Properties predicted by machine learning for possibly hypothetical materials (not calculations).

ML-r²SCAN+rVV10 with HSE06 band edges predicts that V(Pb) in PbSe2 (C2/c) (remark: further charges may be stable) has a (+1/0) CTL above the VBM of 0.21 eV.